Estimates, from a fitted model

# ML-estimated longitudinal sound velocity [km/sec]; ML-estimated highest optical phonon frequency [cm⁻¹]; ML-estimated volume per atom [Å³]; ML-estimated linear thermal expansion coefficient [10⁻⁶ K⁻¹]; ML-estimated room-temperature thermal conductivity [W/(m K)]
Cl<sub>10</sub>I<sub>3</sub>LiSb<sub>2</sub>Tl<sub>2</sub> 2.32 350 31.3 32 0.470
copper titanium oxide (Cu<sub>2</sub>TiO<sub>4</sub>) 6.0 770 10.76 10 3.55
copper cadmium gadolinium selenide (CuCdGdSe<sub>3</sub>) 3.60 210 23.8 12 1.00
scandium vanadium chromium oxide (Sc<sub>0.6</sub>V<sub>4</sub>Cr<sub>1.4</sub>O<sub>13</sub>) 5.9 980 14.16 5.1 3.03
Cs10Bi3Cl19 2.52 250 37.8 33 0.365
fluorine 2.49 1100 15.15 44 2.33
ClCrSe<sub>3</sub> 3.15 340 23.3 18 1.70
BrCa<sub>2</sub>O<sub>4</sub>P 5.6 1100 15.08 16 2.13